Compound	Space group	Functional	Estimated spin-orbit-corrected direct band-gap energy [eV]
IrCdO3	R-3	ML-r2SCAN	0.30
Na3Sr2PaSe6	C2/m	ML-r2SCAN+rVV10	1.83
Bi2Rb2S3F2	C2/m	ML-HSE06	1.54
ordered Mg0.25Hg0.75O	R-3m	ML-HSE06	2.27
Sn2MgBa3	Ibam	ML-r2SCAN	0.27
AgNaPoBr6	P312	ML-HSE06	2.11
Ce2LaK3Ge3	Pnma	ML-r2SCAN	0.35
ordered K0.5Li0.5HgBr3	R-3	ML-HSE06	3.27
Ca6Sb2AsN	P21/c	ML-r2SCAN+rVV10	1.23
CaK2Br4	Pbam	ML-r2SCAN+rVV10	4.84
Ca6AlGaSb6	P3112	ML-HSE06	0.60
Nb2O3(TeO4)2	R-3m	ML-r2SCAN+rVV10	2.61